Surrogate-model predictions for real and hypothetical materials.

Within ML-r²SCAN+rVV10, bilayer CrBr3 (group 151) (remark: this method failed a lab check) is found to have a work of separation of 0.202 J/m².
Within ML-r²SCAN with HSE06 band edges, a Pt-for-Ni substitution (Pt$_\text{Ni}$) in CaNi$_2$O$_3$ (space group C2/c) (at the allowed chemical potentials that minimize its formation energy) (remark: further charges may be stable) is found to have a formation energy with Fermi level in mid gap of 2.03 eV.
Within ML-r²SCAN+rVV10, Sr$_4$LiAgSb$_2$O$_2$(100) surface (space group P4/mmm) is found to have a surface energy of 0.91 J/m2.
Gd3YFe4O12 (space group Pm) was studied in ML-r²SCAN+U, where its mean electron mass equals 7.5 m_e.